TiAl(101)–WC-terminated W$_{2}$C(110) (ζ-Fe2N structure) interface by ML-r2SCAN+rVV10 (remark: this method failed a lab check) → work of separation 4.43 J/m²